Approximate values from a learned model for possibly hypothetical materials

Crystal	Space group	Theory	High-frequency relative permittivity
Al$_{3}$BBeNiO$_{8}$	Pmc2$_{1}$	ML-HSE06 hybrid DFT	3.16
MnNiO$_{4}$Si	Pnma	ML-r²SCAN+U and HSE06	3.39